Machine-learning estimates, not calculations

a CoCr$_{2}$O$_{4}$(111)/CdP$_{2}$(110) stack was studied in surrogate r²SCAN+rVV10, where its work of separation equals 0.99 J/m².
Within surrogate r²SCAN+rVV10, a TmIn$_{3}$(111)/HfRu(100) stack is found to have a work of separation of 3.44 J/m².